These calculated values have been blurred a little, so none is exact.

Estimated GB segregation energy E_seg per defect for the O-doped Cu Σ17(410) grain boundary (interstitial positions 1 and 2 both occupied) (approximate r2SCAN (Ansatz, relaxing)): about -1.30 eV.
The approximate r2SCAN data give the metastable ε(+1/0) − Ev for the Sr–W complex (SrHf–WHf) in monoclinic HfO2 (P21/c, #14) as 0.48 eV.
[approximate r2SCAN] The E_seg (relative to bulk GaAs) for substitutional C on the As or P site at the In0.5Ga0.5P/GaAs(001) heterointerface (1.56×10¹⁴ cm⁻²) is -0.1 eV.
The short answer is that the approximate r2SCAN unrelaxed work of separation for crystalline Zr3YN4 on an a-Al2O3 substrate, with 7 O/nm² at the interface (remark: a learned potential made the glass) is 4.46 J/m².
What does approximate PBE0 give for the binding energy (F_O[+1] + In_Hf[-1] ⇌ (F_O-In_Hf)[0], energy cost of separating the pair) of the F–In complex (FO–InHf) in monoclinic HfO2 (P21/c, #14)? about 0.5 eV.
The approximate r2SCAN data give the diffusion barrier in the (1 0 0) plane (upper limit) for vanadium migration by the interstitial mechanism in Al2O3 (C2/m, θ-phase, charge +3, unpaired electrons: 2) as 1.12 eV.
At the approximate HSE06 level, the metastable Ec − ε(0/-1) for the As–As complex (AsTe–AsTe) in CdTe (remark: the host may rearrange around As_Te–As_Te(0); a lower state of As_Te–As_Te(-1) may be missing) is 0.9 eV.
